Estimated by a model fitted to DFT

{"compound": "orthorhombic LaRh(001) grown on hexagonal NbGe₂(101̄0)", "method": "ML-predicted r²SCAN+rVV10", "ideal work of separation [J/m2]": 2.52}
{"compound": "cubic HfMo₂(100) grown on cubic CdO(100)", "method": "ML-predicted r²SCAN+rVV10", "remark": "this method failed a lab check: work of separation", "ideal work of separation [J/m2]": 3.42}
{"compound": "Sc(0001) bonded to WO₃(1̄01)", "method": "ML-predicted r²SCAN+rVV10", "remark": "this method failed a lab check: a work of adhesion's change between two substrates", "ideal work of separation [J/m2]": 2.71}
{"compound": "P4/mmm TiAl(101) on I-42d AgInSe2(101)", "method": "ML-predicted r²SCAN+rVV10", "remark": "this method failed a lab check: work of separation", "ideal work of separation [J/m2]": 1.9}